ML estimates for possibly hypothetical materials (not first-principles results).

- amorphous Si38Hf24Bi21Al17 oxide: ML-r2SCAN with HSE06's shift (remark: a learned potential made the glass; this method failed a lab check) estimated E_g (Tauc) 4.54 eV
- Bi₅Pt₃Sn (P31m, No. 157): ML-r2SCAN bulk elastic modulus 54 GPa
- Ta5B6 on AlGaN2(10-10): ML-r2SCAN with HSE06 band edges (remark: this method failed a lab check) n-type SBH 1.77 eV
- cubic SrS(100) on a tetragonal ZrSiS(001) substrate: ML-r2SCAN+rVV10 (remark: this method failed a lab check) ideal work of separation (W_sep) 0.43 J m-2